Neural-network predictions for materials that may not exist (not first-principles results):

Q: What does ML-r2SCAN give for a NbC/ZnO (000$\bar{1}$) Schottky contact?
A: The interfacial energy is -1.56 J/m^2.

Task: estimate the ML-r2SCAN result for a CuZn/3C-SiC (001) Schottky contact.
Answer: interfacial energy 1.82 J/m^2

Task: estimate the ML-r2SCAN result for V3Sn on InAs(001).
Answer: interfacial energy 0.54 J/m^2

Q: What does ML-r2SCAN give for Ru2B3 on InGaP2(001)?
A: The interfacial energy is 1.12 J/m^2.

Q: What does ML-r2SCAN give for ZrRuSi on CdS(0001)?
A: The interfacial energy is -0.33 J/m^2.

Q: What does ML-r2SCAN give for a V$_5$Si$_3$/ZnO (0001) Schottky contact?
A: The interfacial energy is 0.33 J/m^2.

Task: estimate the ML-r2SCAN result for a Co/3C-SiC (110) Schottky contact.
Answer: interfacial energy 2.78 J/m^2

Task: estimate the ML-r2SCAN result for a VZn$_3$/Cd$_2$SeTe (001) Schottky contact.
Answer: interfacial energy 0.72 J/m^2

Q: What does ML-r2SCAN give for PtZn on CdSe(000-1)?
A: The interfacial energy is 0.93 J/m^2.

Q: What does ML-r2SCAN give for an ErPt$_2$/AlAs (001) Schottky contact?
A: The interfacial energy is 0.44 J/m^2.

Q: What does ML-r2SCAN give for a Co$_2$Si/Si (001) Schottky contact, with Sb segregated at the interface?
A: The interfacial energy is 0.77 J/m^2.

Q: What does ML-r2SCAN give for V2B3 on diamond(111)?
A: The interfacial energy is 3.86 J/m^2.